Machine-learning estimates for known or invented materials (not simulated directly).

ML-HSE06+SOC run on Al0.125Ga0.875Sb/Cd0.125Mg0.875Se heterostructure, strained to AlAs0.125Sb0.875 (001) (remark: this method failed a lab check) finished: conduction-band edge of Cd0.125Mg0.875Se above that of Al0.125Ga0.875Sb = 0.04 eV
ML-HSE06+SOC run on ZnSe/GaAs0.625P0.375 on GaAs(001) (remark: this method failed a lab check) finished: conduction-band edge of GaAs0.625P0.375 above that of ZnSe = 0.10 eV
ML-HSE06+SOC run on Al0.875Ga0.125As0.1875Sb0.8125/CdS0.3125Se0.6875 heterostructure, strained to InAs0.75P0.25 (110) (remark: this method failed a lab check) finished: conduction-band edge of CdS0.3125Se0.6875 above that of Al0.875Ga0.125As0.1875Sb0.8125 = -1.16 eV
ML-HSE06+SOC run on Hg0.3125Zn0.6875Se0.5625Te0.4375/Al0.75Ga0.25As0.25Sb0.75 heterostructure, strained to ZnTe (001) (remark: this method failed a lab check) finished: conduction-band edge of Al0.75Ga0.25As0.25Sb0.75 above that of Hg0.3125Zn0.6875Se0.5625Te0.4375 = 0.90 eV
ML-HSE06+SOC run on In0.1875Al0.125Ga0.6875As0.125P0.875/AlAs heterostructure, strained to GaP (001) (remark: this method failed a lab check) finished: conduction-band edge of AlAs above that of In0.1875Al0.125Ga0.6875As0.125P0.875 = -0.40 eV
ML-HSE06+SOC run on In0.25Ga0.75As/In0.625Ga0.375As on InAs(110) (remark: this method failed a lab check) finished: conduction-band edge of In0.625Ga0.375As above that of In0.25Ga0.75As = 0.04 eV
ML-HSE06+SOC run on GaAs/Hg0.0625Zn0.9375S0.8125Te0.1875 heterostructure, strained to AlAs0.1875P0.8125 (001) (remark: this method failed a lab check) finished: conduction-band edge of Hg0.0625Zn0.9375S0.8125Te0.1875 above that of GaAs = -0.08 eV
ML-HSE06+SOC run on In0.8125Ga0.1875As/In0.125Al0.875P heterostructure, strained to GaAs (001) (remark: this method failed a lab check) finished: conduction-band edge of In0.125Al0.875P above that of In0.8125Ga0.1875As = 0.42 eV
ML-HSE06+SOC run on In0.5625Ga0.4375As/In0.9375Al0.0625As0.5P0.5 heterostructure, strained to In0.2Ga0.8As (001) (remark: this method failed a lab check) finished: conduction-band edge of In0.9375Al0.0625As0.5P0.5 above that of In0.5625Ga0.4375As = 0.14 eV
ML-HSE06+SOC run on In0.9375Al0.0625As0.9375Sb0.0625/Al0.6875Ga0.3125As0.6875Sb0.3125 on InAs(001) (remark: this method failed a lab check) finished: conduction-band edge of Al0.6875Ga0.3125As0.6875Sb0.3125 above that of In0.9375Al0.0625As0.9375Sb0.0625 = 0.92 eV
ML-HSE06+SOC run on In0.75Ga0.25As/InP heterostructure, strained to InAs (001) (remark: this method failed a lab check) finished: conduction-band edge of InP above that of In0.75Ga0.25As = 0.46 eV
ML-HSE06+SOC run on GaSb/In0.875Al0.125As0.0625P0.9375 heterostructure, strained to InP (001) (remark: this method failed a lab check) finished: conduction-band edge of In0.875Al0.125As0.0625P0.9375 above that of GaSb = -0.41 eV
ML-HSE06+SOC run on Al0.375Ga0.625As0.875P0.125/AlP heterostructure, strained to GaP0.8125Sb0.1875 (110) (remark: this method failed a lab check) finished: conduction-band edge of AlP above that of Al0.375Ga0.625As0.875P0.125 = -0.45 eV
ML-HSE06+SOC run on GaP/Al0.375Ga0.625P on AlAs0.6875Sb0.3125(001) (remark: this method failed a lab check) finished: conduction-band edge of Al0.375Ga0.625P above that of GaP = 0.01 eV
ML-HSE06+SOC run on In0.5Ga0.5Sb/In0.5Al0.5Sb heterostructure, strained to In0.6875Ga0.3125Sb (001) (remark: this method failed a lab check) finished: conduction-band edge of In0.5Al0.5Sb above that of In0.5Ga0.5Sb = 0.58 eV
ML-HSE06+SOC run on GaAs0.4375Sb0.5625/In0.375Al0.5625Ga0.0625As heterostructure, strained to InP (001) (remark: this method failed a lab check) finished: conduction-band edge of In0.375Al0.5625Ga0.0625As above that of GaAs0.4375Sb0.5625 = 0.07 eV
ML-HSE06+SOC run on Si0.03125Ge0.96875/Zn0.4375Cd0.4375Mg0.125Se on InP(001) (remark: this method failed a lab check) finished: conduction-band edge of Zn0.4375Cd0.4375Mg0.125Se above that of Si0.03125Ge0.96875 = 0.12 eV
ML-HSE06+SOC run on GaAs0.125P0.875/Zn0.875Cd0.125S0.1875Se0.8125 heterostructure, strained to InP (110) (remark: this method failed a lab check) finished: conduction-band edge of Zn0.875Cd0.125S0.1875Se0.8125 above that of GaAs0.125P0.875 = 0.05 eV
ML-HSE06+SOC run on AlAs/In0.75Al0.25P on GaAs(001) (remark: this method failed a lab check) finished: conduction-band edge of In0.75Al0.25P above that of AlAs = 0.06 eV
ML-HSE06+SOC run on InAs0.8125P0.1875/In0.5625Ga0.4375As0.625Sb0.375 heterostructure, strained to GaSb (001) (remark: this method failed a lab check) finished: conduction-band edge of In0.5625Ga0.4375As0.625Sb0.375 above that of InAs0.8125P0.1875 = 0.16 eV
ML-HSE06+SOC run on In0.4375Ga0.5625As/InAs0.5P0.5 heterostructure, strained to GaSb (001) (remark: this method failed a lab check) finished: conduction-band edge of InAs0.5P0.5 above that of In0.4375Ga0.5625As = 0.16 eV
ML-HSE06+SOC run on Al0.375Ga0.625As/GaAs0.875P0.125 heterostructure, strained to GaAs (001) (remark: this method failed a lab check) finished: conduction-band edge of GaAs0.875P0.125 above that of Al0.375Ga0.625As = -0.23 eV
ML-HSE06+SOC run on ZnS0.5Te0.5/Al0.375Ga0.625As0.3125Sb0.6875 heterostructure, strained to GaAs (001) (remark: this method failed a lab check) finished: conduction-band edge of Al0.375Ga0.625As0.3125Sb0.6875 above that of ZnS0.5Te0.5 = -0.15 eV
ML-HSE06+SOC run on Hg0.625Cd0.375Se/AlAs0.6875Sb0.3125 on InP(001) (remark: this method failed a lab check) finished: conduction-band edge of AlAs0.6875Sb0.3125 above that of Hg0.625Cd0.375Se = 1.42 eV
ML-HSE06+SOC run on GaSb/In0.75Ga0.25As heterostructure, strained to InP (001) (remark: this method failed a lab check) finished: conduction-band edge of In0.75Ga0.25As above that of GaSb = -0.99 eV
ML-HSE06+SOC run on GaAs/In0.0625Al0.25Ga0.6875As heterostructure, strained to InP (110) (remark: this method failed a lab check) finished: conduction-band edge of In0.0625Al0.25Ga0.6875As above that of GaAs = 0.20 eV
ML-HSE06+SOC run on Si0.3125Ge0.6875/Ge0.875Sn0.125 on InP(110) (remark: this method failed a lab check) finished: conduction-band edge of Ge0.875Sn0.125 above that of Si0.3125Ge0.6875 = -0.06 eV
ML-HSE06+SOC run on In0.9375Al0.0625As0.5P0.5/Zn0.8125Cd0.1875Se heterostructure, strained to In0.175Ga0.825As (001) (remark: this method failed a lab check) finished: conduction-band edge of Zn0.8125Cd0.1875Se above that of In0.9375Al0.0625As0.5P0.5 = 0.28 eV
ML-HSE06+SOC run on Cd0.75Mg0.25Se/In0.25Ga0.75P heterostructure, strained to Si0.75Ge0.25 (001) (remark: this method failed a lab check) finished: conduction-band edge of In0.25Ga0.75P above that of Cd0.75Mg0.25Se = 0.63 eV
ML-HSE06+SOC run on Zn0.5Cd0.5Se/In0.5625Al0.4375P heterostructure, strained to InP (001) (remark: this method failed a lab check) finished: conduction-band edge of In0.5625Al0.4375P above that of Zn0.5Cd0.5Se = 0.51 eV
ML-HSE06+SOC run on In0.375Al0.1875Ga0.4375As/In0.125Al0.6875Ga0.1875As0.4375Sb0.5625 heterostructure, strained to InP (001) (remark: this method failed a lab check) finished: conduction-band edge of In0.125Al0.6875Ga0.1875As0.4375Sb0.5625 above that of In0.375Al0.1875Ga0.4375As = 0.78 eV
ML-HSE06+SOC run on In0.3125Ga0.6875As/AlAs heterostructure, strained to GaAs0.375Sb0.625 (001) (remark: this method failed a lab check) finished: conduction-band edge of AlAs above that of In0.3125Ga0.6875As = 0.62 eV